Surrogate-model predictions

formula	case	functional	result
zircon-type ZrSiO4	Te_O–P_Zr	estimated HSE06 hybrid DFT	binding energy (positive if they attract) (P_Zr(+1) + Te_O(+2) → P_Zr–Te_O(+3)) 1.05 eV
monoclinic gallium oxide	N_i–Zn_Ga	ML-predicted HSE06 hybrid DFT	binding energy (positive if they attract) (between neutral defects) 2.15 eV